These calculated values have been blurred a little, so none is exact

{"formula": "wurtzite gallium(III) nitride", "sg": "P63mc", "case": "Mn–As complex (Mn(Ga)–As(N))", "xc": "approximate HSE06", "(2+/+) double donor level above the valence band [eV]": 0.45}
{"formula": "monoclinic HfO2", "sg": "P21/c", "case": "Sn on Hf's site next to interstitial Cu", "xc": "approximate HSE06", "Eb ((Sn(Hf)–Cu(i))²⁺ from Sn(Hf)⁰ + Cu(i)²⁺, energy released on pairing) [eV]": -0.07}
{"formula": "sapphire (aluminium oxide)", "case": "Y–C complex (Y(Al)–C(Al))", "xc": "approximate HSE06", "Eb ((C(Al)–Y(Al))⁰ from C(Al)⁰ + Y(Al)⁰, energy released on pairing) [eV]": 0.65}